Answer: the room-temperature ML-estimated polycrystalline bulk modulus of cubic Rh5S12Tb3 (No. 230) is 118 GPa.
Answer: the room-temperature ML-estimated hardness H of LiN is 3.51 GPa.
Answer: the room-temperature ML-estimated Debye temperature of NiGeAs2 (space group I-42d) is 288 kelvin.
Answer: the room-temperature ML-estimated band gap energy of MgAs2O6 is 5.36 eV.
Answer: the room-temperature ML-estimated band gap energy of Al0.7Ga0.22As0.3P0.78 is 1.95 eV.
Answer: the room-temperature ML-estimated band gap energy of Nd2Dy6PbS13 is 1.98 eV.
Answer: the room-temperature ML-estimated band gap energy of SrMnSeF is 2.30 eV.
Answer: the room-temperature ML-estimated band gap energy of NbRb3Se4 is 2.88 eV.